# Approximate values from a learned model for known or invented materials (not calculations)

| Compound | Symmetry | Case | Functional | Wave-like tunneling share of κ$_{L}$ in percent |
|---|---|---|---|---|
| Zn$_{5}$TeSe$_{4}$ | R3m | temperature: 300 K | ML-r2SCAN+rVV10 | 1.6 |
| CaGeSe2 | P4/mmm | at 300 K | ML-r2SCAN+rVV10 | 10.4 |
| MnCrSiO4 | P-1 | at 300 K | ML-r2SCAN+U | 5.7 |
| silver aluminum telluride | P$\bar{4}$m2 | temperature: 300 K | ML-r2SCAN+rVV10 | 2.8 |
| B2O3 | P63/m | at 300 K | ML-r2SCAN | 3.9 |
| SrAs | P$\bar{6}$2m | temperature: 300 K | ML-r2SCAN+rVV10 | 3.6 |
| SrRuIrO6 | P312 | at 300 K | ML-r2SCAN | 3.2 |
| selenium trioxide | Pna2$_{1}$ | temperature: 300 K | ML-r2SCAN | 9.2 |
| YMoN$_{3}$ | P1 | temperature: 300 K | ML-r2SCAN | 5.0 |
| AgCrP$_{2}$O$_{6}$ | C2 | temperature: 300 K | ML-r2SCAN+rVV10 | 19.9 |
| CaMg2As2 | P-3m1 | at 300 K | ML-r2SCAN | 1.3 |
| calcite-type chromium borate | - | temperature: 300 K | ML-r2SCAN | 0.5 |
| Ca$_{7}$Ni$_{13}$Mo$_{2}$WO$_{36}$ | Imma | temperature: 300 K | ML-r2SCAN+U | 15.9 |
| Mg$_{13}$Ni$_{4}$VO$_{18}$ | Cm | temperature: 300 K | ML-r2SCAN+U | 3.9 |
| Sr$_{2}$CrSbO$_{6}$ | P2$_{1}$/m | temperature: 300 K | ML-r2SCAN+U | 11.1 |
| LuSe$_{2}$ | P1 | temperature: 300 K | ML-r2SCAN+rVV10 | 4.7 |
| Ra$_{5}$TiNbSi$_{2}$N$_{9}$ | Pbcm | temperature: 300 K | ML-r2SCAN | 12.0 |
| Gd$_{2}$Cu(SO$_{4}$)$_{2}$(TeO$_{3}$)$_{2}$ | P$\bar{1}$ | temperature: 300 K | ML-r2SCAN | 15.0 |
| Zn$_{2}$Al$_{2}$O$_{5}$ | P6$_{3}$/mmc | temperature: 300 K | ML-r2SCAN | 3.0 |
| Mg4Te3S | P-4m2 | at 300 K | ML-r2SCAN | 1.1 |
| Y$_{2}$ScBi$_{3}$S$_{9}$ | Pbcn | temperature: 300 K | ML-r2SCAN | 32.4 |
| Cu$_{2}$HfTe$_{2}$S | C2/m | temperature: 300 K | ML-r2SCAN | 3.3 |
| cesium uranate | Pbam | temperature: 300 K | ML-r2SCAN | 9.4 |
| GaS$_{2}$ | P$\bar{1}$ | temperature: 300 K | ML-r2SCAN+rVV10 | 1.2 |
| RhLuO3 | R-3 | at 300 K | ML-r2SCAN | 1.9 |
| LiHgO | C2/m | temperature: 300 K | ML-r2SCAN+rVV10 | 3.9 |
| BaIn2(V2O7)2 | C2/c | at 300 K | ML-r2SCAN | 36.8 |
| NbVO$_{4}$ | C2/m | temperature: 300 K | ML-r2SCAN+U | 3.0 |
| YGaO$_{3}$ | R$\bar{3}$c | temperature: 300 K | ML-r2SCAN | 27.1 |
| SbBO$_{3}$ | R$\bar{3}$c | temperature: 300 K | ML-r2SCAN | 15.4 |
| CsAl5S8 | C2/m | at 300 K | ML-r2SCAN | 12.0 |
| PaSeBr$_{2}$ | P2$_{1}$/m | temperature: 300 K | ML-r2SCAN+rVV10 | 6.2 |